A machine-learned model estimated all of the following values to approximate the stated functional; they are not calculations or measurements. Some random noise has been added.

When Re at a substitutional site complexed with Zn at a substitutional site (ReGe–ZnGe) in germanium is treated with estimated hybrid DFT (HSE06), the binding energy (positive if they attract) (between neutral defects) is 0.2 eV.
As for ruthenium at an interstitial site attached to a vacancy decorated with four Sb on adjacent substitutional sites in germanium (Ge) (remark: all defects neutral), the stepwise interstitial binding energy with estimated hybrid DFT (HSE06) comes out at 1.7 eV.
Here the total association energy (energy released when the vacancy and all dopants come together, all species neutral) for a vacancy decorated with four Bi on adjacent substitutional sites in silicon (Si) is given by estimated hybrid DFT (HSE06) as 6.6 eV.
For the molybdenum interstitial attached to a vacancy whose nearest neighbours include one As in diamond-cubic Ge (Fd-3m) (remark: all defects neutral), estimated hybrid DFT (HSE06) gives the stepwise interstitial binding energy as 2.7 eV.
Note on a substitutional Al impurity at the Ge site adjacent to interstitial vanadium in zincblende SiGe (chemically ordered alloy): binding energy (positive if they attract) (between neutral defects) with estimated hybrid DFT (HSE06) is 1.62 eV.
